Estimates for ideal, clean interfaces

estimated r²SCAN+rVV10 predicts that a Mo(110) coating on CrB-structured YSi(010) (remark: this method has passed no lab check, and failed one on pairs that react) has a work of separation of 2.8 J/m².
estimated r²SCAN+rVV10 gives Sb(0001) (R-3m) on top of SrO(100) (Fm-3m) (remark: this method failed a lab check: work of separation) a work of separation of 0.4 J/m².
estimated r²SCAN+rVV10 predicts that Fddd TiSi2(010) on Cmcm ScGe(010) has a work of separation of 2.3 J/m².
estimated r²SCAN+rVV10 gives Hf2Ge(112) (I4/mcm) on top of Nb4AlC3(0001) (P63/mmc) a work of separation of 4.1 J/m².
estimated r²SCAN+rVV10 predicts that V2AlC(0001) (P63/mmc) on top of Mg(10-11) (P63/mmc) has a work of separation of 2.9 J/m².
estimated r²SCAN+rVV10 gives TiAl3(112) (I4/mmm) on top of La4Ti3O12(0001) (R-3) (remark: this method failed a lab check: work of separation) a work of separation of 1.2 J/m².
estimated r²SCAN+rVV10 gives Na2PtO2(001) (Immm) on top of Li2ZrF6(10-10) (P-31m) a work of separation of 0.7 J/m².
estimated r²SCAN+rVV10 predicts that Ti2O(01-11) (P-3m1) on top of LaMg2(110) (Fd-3m) has a work of separation of 1.9 J/m².